Machine-learning estimates, not calculations

Crystal; Symmetry; System; Theory; Remark; Result
monoclinic HfO2; P2_1/c; nearest-neighbor C_Hf–F_O pair; ML-HSE06; shallow levels aren't counted; (3+/2+) defect level above the top of the valence band 0.25 eV
baddeleyite (ZrO2); -; nearest-neighbor C_Zr–N_i pair; estimated HSE06; -; pair binding energy (positive if bound) for C_Zr^× + N_i′′ ⇌ (C_Zr–N_i)′′ 1.91 eV
HfZrO4; Pc; Ta on Hf's site next to interstitial K, an ordered alloy; ML-HSE06; -; pair binding energy (positive if bound) for Ta_Hf′′′ + K_i′ ⇌ (Ta_Hf–K_i)′′′′ 0.99 eV
β-Si3N4; P63/m; Mg on Si's site next to Te on N's site; ML-HSE06; -; pair binding energy (positive if bound) for Mg_Si^× + Te_N^•• + h⁺ ⇌ (Mg_Si–Te_N)^••• 4.8 eV